ML estimates for real and hypothetical materials (not first-principles results)

NiSi₂(111)/single-layer MoSi₂N₄ junction by ML-r²SCAN+rVV10 -> rigid work of separation 0.31 J/m²
VN(100)/single-layer PtS₂ junction by ML-r²SCAN+rVV10 -> rigid work of separation 0.95 J/m²
Pt(100)/single-layer h-BN junction by ML-r²SCAN+rVV10 -> rigid work of separation 0.52 J/m²
Ga(010)/single-layer PtSe₂ junction by ML-r²SCAN+rVV10 -> rigid work of separation 0.87 J/m²
monolayer SnSe2 on Cu3Au(111) by ML-r²SCAN+rVV10 -> rigid work of separation 1.36 J/m²
Au(110)/single-layer GeSe junction by ML-r²SCAN+rVV10 -> rigid work of separation 1.11 J/m²
TaS₂/single-layer Bi₂Te₃ junction by ML-r²SCAN+rVV10 -> rigid work of separation 0.29 J/m²
NiTe₂/single-layer WSi₂N₄ junction by ML-r²SCAN+rVV10 -> rigid work of separation 0.28 J/m²
VS₂/single-layer MoSSe (Se side down) junction by ML-r²SCAN+rVV10 -> rigid work of separation 0.35 J/m²
NiAl(110)/single-layer SnS junction by ML-r²SCAN+rVV10 -> rigid work of separation 1.08 J/m²
Hf(0001)/single-layer α-In₂Se₃ (octahedral In down) junction by ML-r²SCAN+rVV10 -> rigid work of separation 6.13 J/m²
Pt₃Sn(111)/single-layer TiS₃ junction by ML-r²SCAN+rVV10 -> rigid work of separation 1.13 J/m²